Crystal & Symmetry & Case & Theory & Remark & (0/1+) defect level above the top of the valence band [eV] \\
\hline
Mg$_{4}$Ga$_{6}$MoO$_{16}$ & I$\bar{4}$3m & O vacancy (VO) & ML-r2SCAN with HSE06 band edges & further charges may be stable & 3.17 \\
Al$_{4}$B$_{6}$O$_{15}$ & R3 & Sc dopant on an Al site (ScAl) & ML-r2SCAN with HSE06 band edges & further charges may be stable & 0.92 \\
C9H5N3 & P21/c & P on N's site & ML-r2SCAN+rVV10 with HSE06 band edges & further charges may be stable & 0.28 \\
HgIn4As4Se & R3m & Sc on Hg's site & ML-HSE06 & further charges may be stable & 0.29 \\
La3NpP2N8 & P-3m1 & interstitial N & ML-HSE06 & further charges may be stable & 0.73 \\
Sr$_{2}$In$_{2}$O$_{5}$ & Ima2 & Sn dopant on an In site (SnIn) & ML-HSE06 & further charges may be stable & 2.34 \\
InSbO4 & P21/c & Sn on In's site & ML-r2SCAN with HSE06 band edges & further charges may be stable & 2.71 \\
Sr$_{5}$Ga$_{6}$O$_{14}$ & P2$_{1}$/c & La dopant on a Sr site (LaSr) & ML-r2SCAN with HSE06 band edges & further charges may be stable & 4.74 \\
Zn2P2Se6 & R-3 & As on Se's site & ML-HSE06 & further charges may be stable & 0.34 \\
lead sesquioxide (Pb$_{2}$O$_{3}$) & R$\bar{3}$ & Cl dopant on an O site (ClO) & ML-r2SCAN+rVV10 with HSE06 band edges & further charges may be stable & 1.81 \\
strontium bismuth tantalate (SrBi$_{2}$Ta$_{2}$O$_{9}$) & Cmc2$_{1}$ & Li dopant on a Sr site (LiSr) & ML-DD-RSH-CAM & further charges may be stable & 1.06 \\
K$_{3}$Ta$_{3}$Tl$_{6}$S$_{8}$O$_{4}$ & P$\bar{1}$ & antisite S on the Ta sublattice (STa) & ML-r2SCAN with HSE06 band edges & further charges may be stable & 0.67 \\